| compound | symmetry | theory | Poisson's ratio |
|---|---|---|---|
| As2CuSe4Zr2 | Pa-3 | ML-DFT (r2SCAN) | 0.285 |
| FrAl3N2O12 | Cmmm | ML-DFT (r2SCAN) | 0.286 |
| Ca3InO | P6_3/mmc | ML-r2SCAN+rVV10 | 0.305 |
| BMnNb | Pmma | ML-DFT (r2SCAN) | 0.205 |
| Br4Cl9Cs4P3ReTc3 | Ama2 | ML-r2SCAN+rVV10 | 0.291 |
| CrO5 | P2/m | ML-r2SCAN+rVV10 | 0.247 |
| CaGeMoO6 | P4/m | ML-DFT (r2SCAN) | 0.314 |
| La6Rh2Se3S | Cmmm | ML-r2SCAN+rVV10 | 0.314 |
| ClGaSe | Pnnm | ML-r2SCAN+rVV10 | 0.230 |
| C3Eu4MgP2 | I-4m2 | ML-DFT (r2SCAN) | 0.246 |
| Yb2BW2 | I4/mmm | ML-DFT (r2SCAN) | 0.259 |
| Cr3GaP4 | Pm | ML-DFT (r2SCAN) | 0.162 |
| Ag4AuNi2 | R-3m | ML-DFT (r2SCAN) | 0.361 |
| Pt12Y3Zn | P4/mmm | ML-DFT (r2SCAN) | 0.339 |
| RuGeSe | Pbca | ML-DFT (r2SCAN) | 0.217 |
| Sr3BiO6 | P21/c | ML-DFT (r2SCAN) | 0.322 |
| FeO24P6Pa3 | R3 | ML-r2SCAN+U | 0.241 |
| Er2B3Br | P-6m2 | ML-DFT (r2SCAN) | 0.200 |
| AgAuCaSr | F-43m | ML-DFT (r2SCAN) | 0.328 |
| Ba2Cu7Si | P-4m2 | ML-DFT (r2SCAN) | 0.357 |
| BaPd(ClO3)4 | I4/mmm | ML-DFT (r2SCAN) | 0.303 |
| AgMn12Pd2Zn | I-43m | ML-DFT (r2SCAN) | 0.255 |
| Ca3LaMg8 | R3m | ML-DFT (r2SCAN) | 0.225 |
| Mg6Sc3InCu9 | P63/mmc | ML-DFT (r2SCAN) | 0.296 |
| Ag15Cu2Ga4Mg3Y2 | C2/m | ML-DFT (r2SCAN) | 0.354 |
| Cl11Pt2Rb4Re | P-4 | ML-r2SCAN+rVV10 | 0.307 |
| BeIn2Se4 | I-42m | ML-r2SCAN+rVV10 | 0.269 |
| Ba2Ni6SbSe3Te10 | P1 | ML-r2SCAN+rVV10 | 0.310 |
| LaSeF | C2/m | ML-r2SCAN+rVV10 | 0.311 |
| CoNiV2 | P4/mmm | ML-DFT (r2SCAN) | 0.324 |
| Cs3PdF7 | P4/mbm | ML-r2SCAN+U | 0.325 |
| FNbO4Zr | P222_1 | ML-DFT (r2SCAN) | 0.313 |